- melt-quenched amorphous (Al₂O₃)₀.₃₇₉(Y₂O₃)₀.₂₃₄(SiO₂)₀.₃₈₇: ML-r²SCAN with HSE06's shift (remark: a learned potential made the glass; this method failed a lab check) predicted band gap energy by the Tauc method 6.13 eV
- amorphous Sn74Zn13La13 oxide: ML-r²SCAN with HSE06's shift (remark: a learned potential made the glass; this method failed a lab check) predicted band gap energy by the Tauc method 2.61 eV
- amorphous Sb8Se58Te34: ML-r²SCAN with HSE06's shift (remark: a learned potential made the glass; this method failed a lab check) predicted band gap energy by the Tauc method 0.79 eV
- amorphous hafnium niobium barium oxide (Hf0.49Nb0.32Ba0.19O1.97): ML-r²SCAN with HSE06's shift (remark: a learned potential made the glass; this method failed a lab check) predicted band gap energy by the Tauc method 4.60 eV